These calculated values have been blurred a little, so none is exact

- HZO (HfZrO4) in Pc, monoclinic, pair made of an oxygen self-interstitial and a tungsten-for-hafnium substitution, alloy with ordered site occupancy: approximate HSE charge-state transition level (+2/0) referenced to the VBM 1.77 eV